Estimates, from a fitted model

For each compound: ML-estimated highest phonon frequency [cm⁻¹]; ML-estimated melting temperature [K]
F$_2$OTe$_3$: 587 680
BaZrNiO4: 757 2200
HoInO$_3$: 624 2400
F$_2$SSi$_3$: 631 780
NiO$_2$Pt: 680 1800
Ta2Pd3S8: 464 1200
Ag$_3$Mg$_2$O$_6$Ta: 712 1600
HfInAs (Pnma): 226 1500
LiRuS$_6$Sr$_3$: 451 1400
TiCoHg: 289 1200
CaGeMoNiO$_7$: 934 1400
Gd$_2$O$_{10}$Rb$_2$Ti$_3$ (No. 139): 836 1800
As$_2$CCsFO$_7$: 1355 860
Ti$_{0.12}$Bi$_{1.88}$Te$_3$: 156 850
O$_4$Rh$_2$Sr: 609 1900
thallium(I) triiodide: 153 490